* LiMnNbBr6 (No. 164): ML-r2SCAN+U (remark: without LO-TO splitting) highest zone-center phonon frequency 298 cm⁻¹
* BVO (No. 88): ML-DFT-r2SCAN (remark: without LO-TO splitting) highest zone-center phonon frequency 835 cm⁻¹
* InGaSi2Se6 (No. 162): ML-r2SCAN+rVV10 (remark: without LO-TO splitting) highest zone-center phonon frequency 527 cm⁻¹
* Fe7CrMo12O48 (P1): ML-r2SCAN+U (remark: without LO-TO splitting) highest zone-center phonon frequency 1024 cm⁻¹
* lithium lanthanum tungstate (No. 13): ML-DFT-r2SCAN (remark: without LO-TO splitting) highest zone-center phonon frequency 919 cm⁻¹
* YMg(CN2)N (R3m): ML-DFT-r2SCAN (remark: without LO-TO splitting) highest zone-center phonon frequency 2161 cm⁻¹
* Zn2GaTeS2 (No. 115): ML-DFT-r2SCAN (remark: without LO-TO splitting) highest zone-center phonon frequency 305 cm⁻¹
* Er2NSeF (C2/m): ML-DFT-r2SCAN (remark: without LO-TO splitting) highest zone-center phonon frequency 649 cm⁻¹
* pyrochlore neodymium dititanate: ML-DFT-r2SCAN (remark: without LO-TO splitting) highest zone-center phonon frequency 760 cm⁻¹
* silicon dicarbodiimide (No. 198): ML-DFT-r2SCAN (remark: without LO-TO splitting) highest zone-center phonon frequency 2517 cm⁻¹
* HfZr4Sn7O24 (F-43m): ML-DFT-r2SCAN (remark: without LO-TO splitting) highest zone-center phonon frequency 775 cm⁻¹
* Cs2LiLuBi2 (No. 13): ML-r2SCAN+rVV10 (remark: without LO-TO splitting) highest zone-center phonon frequency 291 cm⁻¹